Estimates, from a fitted model

Columns: ML-estimated Debye temperature [kelvin]; ML-estimated enthalpy of formation [eV/atom]; ML-estimated total thermal conductivity [W m⁻¹ K⁻¹]; ML-estimated volume per atom [Å³]
NbGeAg, 330, -0.21, 6.3, 16.64
GaGeI4Br3, 118, -0.60, 0.70, 38.2
As1.096Ga0.274Sb0.55Pd, 274, -0.39, 7.5, 19.40
Sc2MnIr5B2, 343, -0.76, 10.6, 13.45
ScRh2Sn, 339, -0.96, 32.8, 16.13
KO2Y, 463, -3.09, 6.6, 15.93
CaAu3, 179, -0.53, 46.0, 19.42
Zn2Si, 413, -0.06, 8.5, 17.36